Estimates for ideal, clean interfaces

Formula; Method; Remark; Work of separation [J/m2]
Ti-ended 211 MAX-type Ti2AlC (0001) with an Au (001) overlayer; estimated r2SCAN+rVV10; this method has passed no lab check, and failed one on pairs that react; 4.38
MgTe2 (110) [Pa-3]/InGaAs2 (100) [P-4m2] [zincblende (110)] interface; estimated r2SCAN+rVV10; -; 0.66
NbAu2 (10-10) [P6/mmm]/NbRh3 (111) [Pm-3m] interface; estimated r2SCAN+rVV10; -; 5.17
F-43m AlAs(110) on Fm-3m Na2Te(110); estimated r2SCAN+rVV10; -; 0.54
InGaO3 (10-10) [P63/mmc]/CdS (10-10) [P63mc] interface; estimated r2SCAN+rVV10; -; 0.71
Cu (100) [Fm-3m]/Nb5Ge3 (211) [I4/mcm] interface; estimated r2SCAN+rVV10; -; 3.27
CaAgAs (10-10) [P-62m]/LaCuO2 (01-12) [R-3m] interface; estimated r2SCAN+rVV10; -; 1.07
VRh3 (100) [Pm-3m]/LaNi2 (100) [Fd-3m] interface; estimated r2SCAN+rVV10; -; 4.16
Hf (0001) [P63/mmc]/Ti2C (111) [Fd-3m] interface; estimated r2SCAN+rVV10; -; 5.25
Al (111) [Fm-3m]/GeO2 (100) [P42/mnm] interface; estimated r2SCAN+rVV10; this method failed a lab check: work of separation; 1.67
LaRh2 (110) [Fd-3m]/Zr3Si (110) [P42/n] interface; estimated r2SCAN+rVV10; -; 4.34
TiSe (10-10) [P63/mmc]/Al (111) [Fm-3m] interface; estimated r2SCAN+rVV10; -; 1
fluorite-type CdF2 (111) with a Cr (110) overlayer; estimated r2SCAN+rVV10; this method failed a lab check: a work of adhesion's change between two substrates; 1.74
Rh (110) [Fm-3m]/Nb3S4 (10-10) [P63/m] interface; estimated r2SCAN+rVV10; -; 2.63
Be (0001) [P63/mmc]/Ru2B3 (10-10) [P63/mmc] interface; estimated r2SCAN+rVV10; -; 4.25
Zn3Mo2O9 (001) [P21/m]/RbYS2 (0001) [R-3m] interface; estimated r2SCAN+rVV10; -; 0.46
FeB-type TiSi (210) with a Zn (0001) overlayer; estimated r2SCAN+rVV10; this method has passed no lab check, and failed one on pairs that react; 1.91
Ta3AlC2 (0001) [P63/mmc]/ZnAs2 (100) [P21/c] interface; estimated r2SCAN+rVV10; this method failed a lab check: work of separation; 2.14
rock salt-type HfN (110) with a Ti (0001) overlayer; estimated r2SCAN+rVV10; this method has passed no lab check, and failed one on pairs that react; 4.56
ZrO2 (001) (baddeleyite type) with a Mo (110) overlayer; estimated r2SCAN+rVV10; this method failed a lab check: a work of adhesion's change between two substrates; 2.23
Cmcm Hf3AlN(010) on P6222 NbGe2(0001); estimated r2SCAN+rVV10; -; 4.18
Ta2C (01-11) [P-3m1]/MnO2 (110) [P42/mnm] interface; estimated r2SCAN+rVV10; this method failed a lab check: work of separation; 3.09
MnIr (112) [P4/mmm]/InF3 (01-12) [R-3c] interface; estimated r2SCAN+rVV10; this method failed a lab check: work of separation; 1.39
Hf3AlN (001) [Cmcm]/PbSe (100) [Fm-3m] interface; estimated r2SCAN+rVV10; this method failed a lab check: work of separation; 2.05